# Neural-network predictions for known or invented materials

Ti3Mn13 [Amm2] by ML-r²SCAN → transport spin polarisation 7 %
RuTi$_2$O$_6$ [Pbcn, #60] by ML-r²SCAN → energy of the lowest non-ferromagnetic order relative to the ferromagnetic state -26 meV per magnetic atom